Approximate values: calculated results with some random noise added.

Approximate r2SCAN+rVV10 with HSE06 band edges puts the CBO (film relative to the substrate) for AgInO2(01-12) on top of Ga2Te5(101) at -1.00 eV.
Modelling GeS2(001) on top of CaMg2As2(10-11) with approximate r2SCAN+rVV10 with HSE06 band edges, one finds that the CBO (film relative to the substrate) is -1.79 eV.
Our approximate r2SCAN+rVV10 with HSE06 band edges estimate of the CBO (film relative to the substrate) for AlAs(110) on top of Ca3WO6(10-1) is about 0.50 eV.
Using approximate r2SCAN+rVV10 with HSE06 band edges, we find that the CBO (film relative to the substrate) for Li2PdO2(001) on top of GeS(100) is about 1.09 eV.
Question: For P63/mmc LaSeF(10-10) on P6/mmm Li3N(10-10), what is the CBO (film relative to the substrate) in approximate r2SCAN+rVV10 with HSE06 band edges? Answer: about 0.04 eV.
For the CBO (film relative to the substrate) of P-3c1 Mg4Nb2O9(0001) on Pnma Cs2S(001), approximate r2SCAN+rVV10 with HSE06 band edges yields -0.8 eV.
For the CBO (film relative to the substrate) of Si(111) on top of Li3P(0001), approximate r2SCAN+rVV10 with HSE06 band edges yields 0.3 eV.
In the approximate r2SCAN+rVV10 with HSE06 band edges description of 6H SiC(10-10) on top of CaSc2O4(101), the CBO (film relative to the substrate) is about 0.2 eV.
With approximate r2SCAN+rVV10 with HSE06 band edges, the CBO (film relative to the substrate) for cubic GaN(110) on top of SrZnO2(001) is about 0.05 eV.
This section concerns CuAlS2(110) on top of YF3(010), whose CBO (film relative to the substrate) in approximate r2SCAN+rVV10 with HSE06 band edges is -1.8 eV.
The approximate r2SCAN+rVV10 with HSE06 band edges number for the CBO (film relative to the substrate) of ZnTe(111)B on top of rhombohedral MoS2(0001) is about 1.96 eV.
Note that the approximate r2SCAN+rVV10 with HSE06 band edges CBO (film relative to the substrate) for As2Te3(001) on top of Li2ZrF6(10-11) is -1.84 eV.
The approximate r2SCAN+rVV10 with HSE06 band edges functional places the CBO (film relative to the substrate) for As2Te3(100) on top of KMgF3(100) at about -4.79 eV.
For BiInO3(100) on top of KZnF3(110), the CBO (film relative to the substrate) at the approximate r2SCAN+rVV10 with HSE06 band edges level of theory is about -1.2 eV.
For Fm-3m CeO2(111) on C2/c LaNbO4(22-1), we find the approximate r2SCAN+rVV10 with HSE06 band edges CBO (film relative to the substrate) to be -1.83 eV.
Note that the approximate r2SCAN+rVV10 with HSE06 band edges CBO (film relative to the substrate) for Li3TaO4(001) on top of MgAl2O4(100) is about -0.06 eV.
